- interface between ZrPt3 and In2AsP (001): ML-r2SCAN with HSE06 band edges (remark: this method failed a lab check) Schottky barrier to the conduction band 0.0 eV
- MgZn3Se4 (I-42m): ML-r2SCAN meta-GGA average linear thermal expansion coefficient at 300 K 7 10⁻⁶/K
- CsPO3 (P21/c): ML-r2SCAN meta-GGA modulus of rigidity (G) 11 GPa
- K4Ag2AsP (Amm2), (010) surface, from the bulk band edges: ML-r2SCAN+rVV10 ionization energy 2.4 eV